amorphous Ta$_{41}$Si$_{59}$ / ML-r2SCAN meta-GGA (remark: a learned potential made the glass) / E$_{form}$ -0.2 eV per atom
C2H10SiAl (P212121) / ML-HSE06 hybrid DFT / estimated band gap E$_g$ 6.3 eV
Ta$_8$MoGa$_2$Ge (tantalum molybdenum gallium germanide) (Cccm, orthorhombic), (010) facet / ML-r2SCAN meta-GGA / E$_{vac}$ − E$_F$ 4.4 eV
wurtzite-derived Mg$_2$PN$_3$, Li at the Mg position ($\mathrm{Li_{Mg}}$) / ML-HSE06 hybrid DFT (remark: further charges may be stable) / acceptor ionization energy (0/-) 0.4 eV
amorphous 66SiO$_2$·24HfO$_2$·10ZrO$_2$ / ML-r2SCAN meta-GGA (remark: a learned potential made the glass) / dielectric constant κ (static) 7.0
ML InSe contacted by Zn(0001) / ML-r2SCAN+rVV10 / work per unit area to rigidly separate the interface 0.3 J m-2
K$_4$Ba$_3$H$_{10}$ (potassium barium hydride) (I-42m, tetragonal), vacancy on the H sublattice ($\mathrm{V_{H}}$) / ML-r2SCAN with HSE06 band edges (remark: further charges may be stable) / acceptor ionization energy (0/-) 3.7 eV
SbO(AsO4) (P212121) / ML-r2SCAN meta-GGA / hole effective mass 8 mₑ
Dy(10-10) on Cu$_2$ZnGeTe$_4$(001) / ML-r2SCAN+rVV10 (remark: this method failed a lab check) / work of separation per unit area 2.9 J m-2
Zn$_2$Cd$_3$Si$_5$P$_{10}$ (Pna2$_1$, orthorhombic) / ML-r2SCAN+rVV10 / isotopically pure average lattice thermal conductivity at 300 K (r2SCAN, BTE) 11 W/(m K)
MnInO$_3$ (manganese indium oxide) (P6$_3$cm, hexagonal), (11-20) facet, from the bulk band edges / ML-r2SCAN meta-GGA / ionization energy 5.5 eV
amorphous 53TiO$_2$·30HfO$_2$·9SiO$_2$·8ZrO$_2$ / ML-r2SCAN+rVV10 (remark: a learned potential made the glass) / volumetric mass density 5.6 g cm⁻³